Predictions of a model fitted to DFT for materials that may not exist:

Task: estimate the ML-hybrid DFT (HSE06) result for rhombohedral Cs6HgAs2Se (space group R-3m, #166).
Answer: predicted band gap 1.42 eV

Task: estimate the ML-GW (G0W0@r²SCAN) result for monoclinic BaAl4NiO8 (space group P21/c, #14).
Answer: predicted band gap 5.27 eV

Q: What does ML-hybrid DFT (HSE06) give for monoclinic Na3Sr3AlAs4 (space group C2/c, #15)?
A: The predicted band gap is 1.64 eV.

Task: estimate the ML-HSEsol result for triclinic CoGa7Al8Sb16 (space group P1, #1).
Answer: predicted band gap 0.36 eV

Q: What does ML-G0W0 with spin-orbit coupling give for orthorhombic BaTi2SiO6 (space group Pbcn, #60)?
A: The predicted band gap is 2.59 eV.

Task: estimate the ML-hybrid DFT (HSE06) result for tetragonal Li4AgHg2As3O12 (space group I-4, #82).
Answer: predicted band gap 2.38 eV

Q: What does ML-hybrid DFT (HSE06) give for CaTa2MnNbCoN7 (space group P2/m)?
A: The predicted band gap is 0.00 eV.

Task: estimate the ML-hybrid DFT (HSE06) result for orthorhombic GaAlGeO5 (space group Pnma, #62).
Answer: predicted band gap 5.04 eV